Pm3̄m TmAu(100) on a P6₃mc aluminum nitride (101̄0) substrate, fit 2 / ML-r2SCAN+rVV10 with HSE06 band edges (remark: this method failed a lab check; 4f levels left out) / E_c − E_F at the interface 2.40 eV
Ti3Mn2Si4 (C2/m), (22-1) surface / ML-r2SCAN meta-GGA / work function Φ 4.38 eV
(0001) CuTe surface (P3̄m1, No. 164) / an ML model of the study of adsorption in HSE06+D4 (starting from r2SCAN+rVV10's structures) / E_ads of CO (HSE06+D4) -0.12 eV
amorphous Ge73La27 oxynitride with 26% N / ML-r2SCAN+rVV10 (remark: a learned potential made the glass) / formation energy per atom -1.89 eV/atom